Estimated by a model fitted to DFT

We ran ML-predicted r2SCAN+rVV10 on a film of rhombohedral Bi2GeTe4(0001) on rhombohedral NaNO3(0001) and found that its work of separation is 0.16 J m⁻².